Q: What does ML-r2SCAN+rVV10 give for CdLaSbS(112̄0) surface (P3m1, trigonal)?
A: The surface energy is 0.8 J m-2.

Q: What does ML-r2SCAN meta-GGA give for the (111) surface plane of Li-Au-Ga compound Li₂Au₅Ga (Pbam, orthorhombic)?
A: The surface energy is 0.8 J m-2.

Task: estimate the ML-r2SCAN meta-GGA result for 6H-perovskite ZnBa₃Sb₂O₉(0001) surface.
Answer: surface energy 0.9 J m-2

Task: estimate the ML-r2SCAN+rVV10 result for the (010) surface plane of palladium magnesium selenide (PdMgSe) (Pbca, orthorhombic).
Answer: surface energy 0.7 J m-2

Q: What does ML-r2SCAN meta-GGA give for the (010) surface plane of yttrium tantalum cobalt antimonide (YTaCo₂Sb₂) (Pmn2₁, orthorhombic)?
A: The surface energy is 1.5 J m-2.

Task: estimate the ML-r2SCAN meta-GGA result for the (100) surface plane of Pd-Sn compound Pd₅Sn₂ (Ibam, orthorhombic).
Answer: surface energy 1.2 J m-2

Task: estimate the ML-r2SCAN+rVV10 result for the (0001) surface plane of lithium silver arsenide (Li₇Ag₂As₃) (P6₃/mcm, hexagonal).
Answer: surface energy 0.5 J m-2

Task: estimate the ML-r2SCAN+rVV10 result for NiTl₂As₄Se₈(110) surface (P1̄, triclinic).
Answer: surface energy 0.3 J m-2

Task: estimate the ML-r2SCAN meta-GGA result for the (112̄6) surface plane of aluminum bismuth lead oxide (AlBi₃PbO₈) (R3, rhombohedral).
Answer: surface energy 0.6 J m-2

Q: What does ML-r2SCAN meta-GGA give for GaSi₃N₅(210) surface (Pna2₁, orthorhombic)?
A: The surface energy is 2.2 J m-2.

Q: What does ML-r2SCAN meta-GGA give for the (001) surface plane of Nd-Cu-Zn compound NdCuZn (C2/m, monoclinic)?
A: The surface energy is 1.0 J m-2.

Task: estimate the ML-r2SCAN meta-GGA result for GeNb₂O₅(12̄0) surface (P1, triclinic).
Answer: surface energy 0.7 J m-2

Q: What does ML-DFT (PBEsol) give for Sr₆TeSO₁₂(151) surface (Cmcm, orthorhombic)?
A: The surface energy is 0.8 J m-2.

Task: estimate the ML-r2SCAN meta-GGA result for the (211) surface plane of La-Ag compound La₇Ag (Fm3̄m, cubic).
Answer: surface energy 0.8 J m-2

Task: estimate the ML-r2SCAN+rVV10 result for the (001) surface plane of Zr-Bi compound Zr₂Bi (I4/mmm, tetragonal).
Answer: surface energy 1.1 J m-2

Task: estimate the ML-r2SCAN meta-GGA result for La₂SiC(001) surface (I4̄2d, tetragonal).
Answer: surface energy 0.8 J m-2

Q: What does ML-r2SCAN meta-GGA give for the (30-31) surface of HfZnIn (P-6m2)?
A: The surface energy is 1.4 J m-2.

Q: What does ML-r2SCAN meta-GGA give for ordered Fe₃Sn₀.₅Ge₀.₅(0001) surface (P6̄m2, hexagonal)?
A: The surface energy is 1.4 J m-2.

Q: What does ML-r2SCAN meta-GGA give for the (11-20) surface of ReC (P-6m2)?
A: The surface energy is 3.7 J m-2.

Task: estimate the ML-r2SCAN meta-GGA result for the (101̄) surface plane of Ca-Rh-Al compound Ca₂Rh₇Al₃ (P2/m, monoclinic).
Answer: surface energy 1.7 J m-2

Q: What does ML-r2SCAN+rVV10 give for ordered Mg₀.₂₅Zn₀.₅Cd₀.₂₅SiP₂(103) surface (I4̄, tetragonal)?
A: The surface energy is 1.1 J m-2.

Task: estimate the ML-r2SCAN meta-GGA result for gadolinium sesquitelluride(102) surface (Fddd, orthorhombic).
Answer: surface energy 0.4 J m-2

Q: What does ML-r2SCAN+rVV10 give for the (110) surface of Rb2Se (Fm-3m)?
A: The surface energy is 0.3 J m-2.

Task: estimate the ML-r2SCAN+rVV10 result for the (310) surface plane of copper silver phosphide (Cu₂AgP₂) (I4/mmm, tetragonal).
Answer: surface energy 0.8 J m-2